A fitted model's guesses for real and hypothetical materials (not first-principles results).

Compound & Symmetry & System & Method & Remark & Result \\
\hline
Sr3YRhS6 & R-3c & (11-20)-oriented surface & ML-r2SCAN+rVV10 & - & E_vac − E_VBM 3.66 eV \\
2L-Sb2TeSe2 & - & - & ML-r2SCAN+rVV10 & this method failed a lab check & work of adhesion 0.311 J m-2 \\
ordered K0.5Na0.5MgGe2O5F & C2/m & - & ML-HSE06 & - & electronic contribution to the dielectric constant 2.63 \\
PdZr on amorphous HfO2 & - & - & ML-r2SCAN & a learned potential made the glass; this method failed a lab check & EWF 3.62 eV \\
Ba4Eu3P10 & P6/mmm & - & ML-r2SCAN & - & ΔE_f -1.17 eV per atom \\
C21H15NS2 & Pnnm & (010)-oriented surface & an ML model of the study of adsorption in HSE06+D4 (starting from r2SCAN's structures) & - & HSE06+D4 adsorption energy of oxygen 2.16 eV \\
PbZnS2 & P-4m2 & (112) surface, from the bulk band edges & ML-HSE06 & - & E_vac − E_VBM 5.50 eV \\
Ti5Ge3 on AlGaN2(10-10) & - & - & ML-r2SCAN & - & interfacial energy per unit area (γ_int) 0.80 J m-2 \\